Estimates, from a fitted model

# ML-estimated static dielectric constant; ML-estimated bulk modulus [GPa]; ML-estimated formation enthalpy [eV/atom]; ML-estimated Debye temperature Θ_D [K]; ML-estimated highest optical phonon frequency [cm^-1]
Al1 F7 Rb4 = 6.4, 35.3, -3.4, 267, 512
Bi3 O12 Ta2 V1 = 63, 93, -2.2, 310, 923
Ba4 Fe3 Nd1 O10 = 21.6, 102, -2.6, 352, 736
O9 Te2 Yb2 = 12.6, 118, -2.3, 385, 835
Dy2 Mo5 O18 = 9.8, 56, -2.4, 328, 984
EuNb3O9 = 36.2, 155, -3.1, 452, 894
Nd$_{0.01}$Gd$_{1.99}$O$_3$ = 14.5, 131, -3.8, 365, 584
Ba2 Mg1 S7 Sn2 = 10.4, 37.7, -1.4, 229, 426
Ba2 Nd1 O6 Ta1 = 38.9, 139, -3.4, 355, 797
Sr3MgO4 = 13.3, 102, -3.0, 460, 446
Ti$_{0.25}$Zr$_{0.25}$Hf$_{0.25}$Sn$_{0.24}$Ge$_{0.01}$O$_2$ = 26.8, 180, -3.2, 488, 790
As6 Be2 Mg2 Sr5 = 14.5, 48.7, -1.0, 297, 480
Sm4Tm2Si6N8O9 = 12.6, 141, -2.6, 485, 1097
RuTaO4 = 27.7, 254, -2.2, 477, 810
Bi2 O7 Sn1 Ti1 = 167, 111, -2.0, 364, 794
Fe3 O11 P1 Ta1 Y1 = 17.4, 162, -2.6, 484, 1025